Machine-learning estimates, not calculations

full-Heusler Co2FeAl(110) on orthorhombic BiInO3(100); ML-predicted r2SCAN+rVV10 (remark: this method failed a lab check: work of separation); work of interfacial separation 1.98 J/m²
cubic HfRu(111) on trigonal TiS2(0001); ML-predicted r2SCAN+rVV10 (remark: this method failed a lab check: work of separation); work of interfacial separation 2.58 J/m²
NaCl-type InTe(100) on cubic Ge(100); ML-predicted r2SCAN+rVV10 (remark: this method failed a lab check: work of separation); work of interfacial separation 0.97 J/m²
Pnnm PtGe2(110) on R-3m KErS2(10-14); ML-predicted r2SCAN+rVV10 (remark: this method failed a lab check: work of separation); work of interfacial separation 0.71 J/m²